Machine-learning estimates, not calculations

We ran ML-estimated r2SCAN+rVV10 on cubic Fe(111) grown on L12 Ni$_3$Si(110) and found that its ideal work of separation (W$_{sep}$) is 5.21 J/m². When Ca(111) on PbF2(111) (fluorite structure) is calculated with ML-estimated r2SCAN+rVV10 (remark: this method failed a lab check: a work of adhesion's change between two substrates), the separation work is 1.06 J/m². We ran ML-estimated r2SCAN+rVV10 on cubic Nb$_3$Sn(111) grown on pyrochlore Bi$_2$Ru$_2$O$_7$(111) and found that its ideal work of separation (W$_{sep}$) is 4.12 J/m². We ran ML-estimated r2SCAN+rVV10 on tetragonal Sn(100) grown on orthorhombic CuTe(001) and found that its ideal work of separation (W$_{sep}$) is 0.46 J/m². We ran ML-estimated r2SCAN+rVV10 on half-Heusler TaRuSb(100) grown on orthorhombic Ba$_2$PdF$_6$(100) and found that its ideal work of separation (W$_{sep}$) is 1.72 J/m². We ran ML-estimated r2SCAN+rVV10 on hexagonal CdSe(11-20) grown on monoclinic ZrS$_3$(001) and found that its ideal work of separation (W$_{sep}$) is 0.22 J/m². When P4/mmm MnPt(101) on Fm-3m Al(100) is calculated with ML-estimated r2SCAN+rVV10, the ideal work of separation (W$_{sep}$) is 3.48 J/m². When D022 NbGa$_3$(101) grown on hexagonal Pd$_2$Si(11-21) is calculated with ML-estimated r2SCAN+rVV10, the ideal work of separation (W$_{sep}$) is 3.13 J/m². We ran ML-estimated r2SCAN+rVV10 on tetragonal Mo$_5$Si$_3$(100) grown on cubic CaO(100) (remark: this method failed a lab check: work of separation) and found that its ideal work of separation (W$_{sep}$) is 1.78 J/m². We ran ML-estimated r2SCAN+rVV10 on P4/nmm LaCuOS(001) on P-3m1 La2O2S(01-11) and found that its ideal work of separation (W$_{sep}$) is 1.35 J/m². We ran ML-estimated r2SCAN+rVV10 on CrB-type TaB(010) grown on cubic Mo$_3$Ge(100) and found that its ideal work of separation (W$_{sep}$) is 5.15 J/m². When PuBr3-type DyCl$_3$(001) grown on tetragonal Sr$_3$Ti$_2$O$_7$(001) is calculated with ML-estimated r2SCAN+rVV10, the ideal work of separation (W$_{sep}$) is 0.36 J/m². We ran ML-estimated r2SCAN+rVV10 on orthorhombic Ru$_5$Si$_3$(110) grown on orthorhombic Rb$_2$PtS$_2$(011) (remark: this method failed a lab check: work of separation) and found that its ideal work of separation (W$_{sep}$) is 0.88 J/m². We ran ML-estimated r2SCAN+rVV10 on sulvanite-type Cu$_3$TaTe$_4$(100) grown on tetragonal PbClF(001) and found that its ideal work of separation (W$_{sep}$) is 0.48 J/m². We ran ML-estimated r2SCAN+rVV10 on α-BaCu$_2$S$_2$(100) grown on monoclinic As$_2$Te$_3$(100) and found that its ideal work of separation (W$_{sep}$) is 0.89 J/m². When C15 ZrW$_2$(100) grown on orthorhombic Ag$_2$O$_3$(010) is calculated with ML-estimated r2SCAN+rVV10 (remark: this method failed a lab check: work of separation), the ideal work of separation (W$_{sep}$) is 9.95 J/m².